Machine-learning estimates, not calculations

A vacancy–N defect pair (v_O–N_i) in monoclinic hafnium oxide was studied in ML-estimated HSE06 (remark: shallow levels aren't counted), where its transition level above valence band (+4/+3) equals 1.29 eV.